ML estimates for materials that may not exist (not simulated directly)

1. AlSiON glass (25.7 at.% Al, 17.9 at.% Si, 20.9 at.% O and 35.6 at.% N): ML-r2SCAN+rVV10 (remark: a learned potential made the glass) volumetric mass density 3.05 g/cm^3
2. aluminum titanium hafnium oxide glass (Ti/(Al+Ti+Hf) = 0.29, Hf/(Al+Ti+Hf) = 0.29): ML-r2SCAN+rVV10 (remark: a learned potential made the glass) volumetric mass density 5.56 g/cm^3